Predictions of a model fitted to DFT for known or invented materials (not calculations):

At the ML-r²SCAN+rVV10 level, Cmcm YGe(001) on Fd-3m LaMg2(110) (remark: this method failed a lab check) shows a work of separation of 1.8 J/m^2.

According to ML-r²SCAN+rVV10, I4/mcm CoSn2(101) on P21 HfZrO4(001) [ferroelectric hafnia (100)] (remark: this method failed a lab check) has a work of separation of 0.6 J/m^2.